Compound; Space group; Case; Functional; Remark; Result
bilayer Ta2NiSe6; -; -; ML-r²SCAN+rVV10; this method failed a lab check; energy per unit area required to separate the layers 0.336 J m⁻²
ZrW2 on BAs(001); -; -; ML-r²SCAN with HSE06 band edges; this method failed a lab check; n-type Schottky barrier height 1.00 eV
Sc₂CuGe₆IrPd₄Pt₉; P3̄, no. 147; -; ML-DFT-r2SCAN; -; modulus of elasticity in shear 53 GPa
Zn0.8125Cd0.1875S/Zn0.9375Mg0.0625S0.3125Se0.6875 on GaAs(001); -; -; ML-HSE06 with spin–orbit coupling; this method failed a lab check; ΔE_c (Zn₀.₉₃₇₅Mg₀.₀₆₂₅S₀.₃₁₂₅Se₀.₆₈₇₅ relative to Zn₀.₈₁₂₅Cd₀.₁₈₇₅S) 0.10 eV
Sn₃NiSi₃; C2/m, no. 12; (Ni_Si + Si_Ni) defect complex, charge: 0; ML-DFT-r2SCAN; -; ΔE for site exchange of a nearby atom pair 1.50 eV
(SnO₂)₀.₅₄₃(In₂O₃)₀.₂₁₂(Ga₂O₃)₀.₁₁₃(ZnO)₀.₁₃₂ glass; -; -; ML-r²SCAN+rVV10; a learned potential made the glass; tensile modulus 118 GPa
La8VCoPt6; P-43m; -; ML-DFT-r2SCAN; -; bulk modulus K 76 GPa
Ba₃Ga₂N₄; Pnna, no. 52; -; ML-DFT-r2SCAN; -; isotropic average of the lattice thermal conductivity tensor at 300 K without isotopic disorder (phonon Boltzmann equation, r2SCAN meta-GGA) 1.89 W/(m·K)
HfZrO₄(110) [P1̄] [baddeleyite (110)] covered by Y(0001) [P6₃/mmc]; -; -; ML-r²SCAN+rVV10; this method failed a lab check; work per unit area to separate the interface into two free surfaces 2.12 J m⁻²
RbErS₂(101̄1) [R3̄m] covered by AlN(101̄0) [P6₃mc]; -; -; ML-r²SCAN+rVV10; this method failed a lab check; work per unit area to separate the interface into two free surfaces 0.72 J m⁻²
BeCd₄Hg₂F₁₄; Immm, no. 71; -; ML-r²SCAN+rVV10; -; ΔE_f -2.40 eV atom⁻¹
GeSeS; Pmm2, no. 25; -; ML-r²SCAN and r²SCAN+rVV10; -; static dielectric constant ε_0 9.1
LiGeBO₄; I4̄, no. 82; Be_B; ML-r²SCAN with HSE06 band edges; further charges may be stable; trap level E_t − E_v (0/-) 1.95 eV
Y₆WO₁₂; R3̄, no. 148; W_Y, at the chemical potential limit most favorable to the defect; ML-r²SCAN with HSE06 band edges; further charges may be stable; formation energy ΔE_f with the Fermi level at the center of the bandgap -1.24 eV
Ba₃PtZrSe₃S₃; Cc, no. 9; -; ML-DFT-r2SCAN; -; ΔE_f -1.88 eV atom⁻¹
Si(110)–Sc₅Sn₃ interface; -; -; ML-r²SCAN with HSE06 band edges; this method failed a lab check; n-type Schottky barrier height 0.27 eV